## GaScN₂ in Pmc2₁, N self-interstitial (Nᵢ)
ML-HSE06 results
remark: further charges may be stable
transition level above valence band (+1/0): 1.16 eV

## Zr₃Nb₂Zn in P4mm
ML-r2SCAN results
shear modulus: 33.0 GPa